ML estimates (not simulated directly):

We ran ML-DFT-r2SCAN on Ni3Si2 [#164] and found that its worst-axis ρ0λ is 14.3 ×10⁻¹⁶ Ω m².

When Cs7Ti2Tl2HgO2F16 [I4mm] is calculated with ML-r2SCAN shifted to the HSE06 gap, the direct-transition absorption onset at α = 10 × 10⁴ cm⁻¹ is 3.54 eV.

When SrBi2B4O10 [P-1] is calculated with ML-DFT-r2SCAN, the predicted change in band gap per unit volumetric strain is 0.80 eV.

When the MgI2(0001)/ZrCl2(0001) heterojunction is calculated with ML-r2SCAN+rVV10 with HSE06 band edges, the conduction band lineup (MgI2 measured from ZrCl2) is 0.51 eV.

We ran ML-DFT-r2SCAN on Nd3UO6Cl3 [#176] (absolute temperature 300 K) and found that its 100 × τ_4ph⁻¹/τ_total⁻¹ for heat-carrying modes is 8.0.

We ran ML-DFT-r2SCAN on TiNiPdGe [I-4m2] and found that its 400–700 nm absorption cross section per volume of a sphere in water in the small-particle limit is 10.0 μm²/μm³.

When K2MgP4O12 [#82] is calculated with ML-r2SCAN shifted to the HSE06 gap, the ordinary-ray index of refraction at a wavelength of 589 nm is 1.54.

When Sc2Hf4O11 [#38] is calculated with ML-r2SCAN shifted to the HSE06 gap, the optical birefringence (λ → ∞) is 0.067.